Predictions of a model fitted to DFT for known or invented materials.

| Crystal | Space group | Case | Functional | Surface energy [J/m2] |
|---|---|---|---|---|
| monoclinic Sc5Zn5CuSi3Ni4 | Pm | (0 0 1) surface | ML-r2SCAN meta-GGA | 1.62 |
| TiRuRhGe | P21/m | (100) surface | ML-r2SCAN meta-GGA | 1.78 |